According to ML-DFT-r2SCAN, a solid solution of bismuth in rhodium at a temperature of 850 K has a grain-boundary segregation free energy ΔG_seg of -0.91 eV.
According to ML-DFT-r2SCAN, Ga in Cu at 400 K has a grain-boundary segregation free energy ΔG_seg of -0.23 eV.
According to ML-DFT-r2SCAN, Re in Ti at 600 K has a grain-boundary segregation free energy ΔG_seg of -0.44 eV.
According to ML-DFT-r2SCAN, a solid solution of boron in palladium at a temperature of 650 K has a grain-boundary segregation free energy ΔG_seg of -0.32 eV.